# Values estimated by a neural network (not simulated directly)

Crystal; Space group; Method; Remark; Estimated electronic band gap [eV]
Na₂LaBiSe₄; No. 10; ML-DFT-HSE06; -; 2.28
CdGa₄As₄Se; No. 160; ML-DD-RSH-CAM with spin-orbit coupling; -; 1.17
lithamide; No. 18; ML-DD-RSH-CAM with spin-orbit coupling; -; 7.07
TiRu₂O₆; No. 139; ML-DFT-HSE06; -; 0.15
B₅H₁₄C₅N₃O₃; No. 174; ML-G0W0 with spin-orbit coupling; -; 7.88
Y₂Mn₃Zn₃O₁₄; No. 12; ML-DFT-HSE06; -; 0.00
Sr₂ZnRuO₆; No. 225; ML-DFT-HSE06; -; 0.14
La₃NdO₆; No. 37; ML-DFT-HSE06; 4f levels left out; 5.06
SnGe₃Te₄; No. 221; ML-DFT-HSE06; -; 0.04
ZnNpI6; P-31m; ML-DFT-HSE06; -; 1.95
CuGaSiTe4; I-4; ML-DD-RSH-CAM with spin-orbit coupling; -; 1.40
SrCa₃O₄; No. 139; ML-DFT-HSE06; -; 5.04
C4H9FeN2O2S; C2/m; ML-DFT-HSE06; -; 3.24
LiNi₅NbO₈; No. 71; ML-DFT-HSE06; -; 3.47
Cd₂TeSe; No. 65; ML-DFT-HSE06; -; 1.31
Ag₂SrGeS₄; No. 33; ML-G0W0 with spin-orbit coupling; -; 2.45